Surrogate-model predictions

estimated HSE06 gives Ca at a site normally held by Hf as a nearest neighbour of a single Ag atom replacing Hf in monoclinic HfO2 an association energy for Ag_Hf(-3) + Ca_Hf(-2) → Ag_Hf–Ca_Hf(-5) of -1.03 eV.